Surrogate-model predictions

formula & method & remark & work of separation [J/m²] \\
\hline
film of ScNi$_2$ (111) [Fd$\bar{3}$m] on Dy (10$\bar{1}$1) [P6$_3$/mmc] & surrogate r²SCAN+rVV10 & - & 3.2 \\
I4/mcm Cr5B3(001) on Fd-3m MgCu2(100) & surrogate r²SCAN+rVV10 & - & 3.8 \\
film of LaMg (100) [Pm$\bar{3}$m] on BaZrO$_3$ (100) [Pm$\bar{3}$m] & surrogate r²SCAN+rVV10 & this method failed a lab check: work of separation & 1.4 \\
film of PbTi$_3$O$_7$ (100) [P2$_1$/m] on Bi$_2$O$_2$Te (112) [I4/mmm] & surrogate r²SCAN+rVV10 & - & 0.5 \\